{"compound": "Hf2Ga3SnTe3S3", "space_group": "Fddd", "method": "ML-r2SCAN+rVV10", "cohesive energy Ec including the spin-orbit interaction [eV per atom]": 4.2}